amorphous Ge2Y2O7 in contact with 4H-SiC by ML-r2SCAN with hybrid band edges (remark: a learned potential made the glass; this method failed a lab check) → conduction-edge offset (insulator minus the semiconductor) 0.2 eV
CuLa on amorphous Al2O3 by ML-r²SCAN (remark: a learned potential made the glass) → work of separation with slabs frozen at the interface geometry 2.9 J/m²
Ge9Te2Se3S9 in P-1, No. 2 by ML-r²SCAN → formation energy from the elements -0.3 eV per atom
LiGa (110) contact on Th3N4 (0001) by ML-r2SCAN+rVV10 with HSE06 band edges (remark: this method failed a lab check) → n-type Schottky barrier height 0.9 eV
amorphous Si13Sb87 by ML-r2SCAN+rVV10 (remark: a learned potential made the glass) → material density 5.7 g/cm^3
InF3 in R-3c, Zn on In's site by ML-DD-RSH-CAM (remark: further charges may be stable) → (0/-1) thermodynamic transition level above the valence band edge 4.2 eV
KOsLi3 in F-43m, No. 216, neutral vacancy on the Li sublattice, under lithium-rich conditions by ML-r²SCAN → formation energy E_f 0.6 eV
ZrGa2 on 4H-SiC(0001) by ML-r2SCAN with HSE06 band edges (remark: this method failed a lab check) → n-type Schottky barrier height 1.2 eV
amorphous silicon-tellurium-selenium (28 at.% Si, 15 at.% Te and 57 at.% Se) by ML-r2SCAN with HSE06's shift (remark: a learned potential made the glass; this method failed a lab check) → predicted Tauc gap 1.8 eV
Ru2Os(CN)6 in P-31m, No. 162, (0001) face by ML-r²SCAN → IP 6.1 eV
amorphous Zn78In13Ga9 oxide by ML-r2SCAN+rVV10 (remark: a learned potential made the glass) → Young's modulus of elasticity 94 GPa
amorphous germanium-boron (85 at.% Ge and 15 at.% B) by ML-r²SCAN (remark: a learned potential made the glass) → static dielectric constant 22